Surrogate-model predictions

The Bi_C–S_C complex in 4H-SiC (space group P6_3mc) was studied in ML-predicted hybrid DFT (HSE06), where its pairing energy (Bi_C^{+} + S_C^{2+} → (Bi_C-S_C)^{3+}, positive if bound) equals -0.76 eV.

The Ag_Al–C_Al complex in α-Al2O3 was studied in surrogate hybrid DFT (HSE06), where its pairing energy (Ag_Al^{2-} + C_Al^{3-} → (Ag_Al-C_Al)^{5-}, positive if bound) equals -1.02 eV.

The P_Hf–N_i complex in HfO2 (hafnium oxide) (space group Pca2_1) was studied in estimated hybrid DFT (HSE06), where its pairing energy (P_Hf^{+} + N_i^{+} → (P_Hf-N_i)^{2+}, positive if bound) equals 1.14 eV.

The C_O–Re_Si complex in α-quartz SiO2 was studied in estimated hybrid DFT (HSE06), where its pairing energy (Fermi level in the middle of the gap, positive if bound) equals 2.94 eV.

Within ML-estimated hybrid DFT (HSE06), the Ge_Si–K_i complex in β-Si3N4 is found to have a pairing energy (Ge_Si^{0} + K_i^{+} → (Ge_Si-K_i)^{+}, positive if bound) of 0.11 eV.

Within surrogate hybrid DFT (HSE06), the In_Hf–S_O complex in ordered Hf0.5Zr0.5O2 (space group Pc) (ordered alloy phase) is found to have a pairing energy (In_Hf^{-} + S_O^{4+} → (In_Hf-S_O)^{3+}, positive if bound) of 1.36 eV.

The Cu_Zr–Ni_i complex in monoclinic ZrO2 (space group P2_1/c) was studied in estimated hybrid DFT (HSE06), where its pairing energy (Fermi level at the host's own trapped hole's level, positive if bound) equals 0.8 eV.

Within ML-hybrid DFT (HSE06), the Ag_Si–Bi_Si complex in Si-I is found to have a pairing energy (neutral pair from neutral constituents, positive if bound) of 1.16 eV.

The Fe_i–Ni_i complex in C (space group Fd-3m) was studied in estimated hybrid DFT (HSE06), where its pairing energy (Fe_i^{+} + Ni_i^{+} → (Fe_i-Ni_i)^{2+}, positive if bound) equals -0.11 eV.